Surrogate-model predictions

## Mg2Zn2MoPd3Au2 (R-3m)
ML-r2SCAN, quasi-harmonic to first order results
αV/3 at 300 K (r2SCAN): 15.6 10⁻⁶/K

## Be2TeSe (P-4m2)
ML-r2SCAN+rVV10 results
average linear thermal expansion coefficient at 300 K: 7.6 10⁻⁶/K

## In4Pd2CaBa (Amm2)
ML-r²SCAN results
average linear thermal expansion coefficient at 300 K: 17.2 10⁻⁶/K

## ScOF (scandium oxyfluoride) (Pnma)
ML-r²SCAN results
average linear thermal expansion coefficient at 300 K: 9.5 10⁻⁶/K

## Ga12O15N2 (R32)
ML-r2SCAN, quasi-harmonic to first order results
αV/3 at 300 K (r2SCAN): 6.0 10⁻⁶/K

## AuAgZr2 (P4mm)
ML-r²SCAN results
average linear thermal expansion coefficient at 300 K: 10.3 10⁻⁶/K

## Cd2SiO4 (R-3)
ML-r2SCAN, quasi-harmonic to first order results
αV/3 at 300 K (r2SCAN): 0.7 10⁻⁶/K

## SrTe2O6 (P3m1)
ML-r²SCAN results
average linear thermal expansion coefficient at 300 K: 10.5 10⁻⁶/K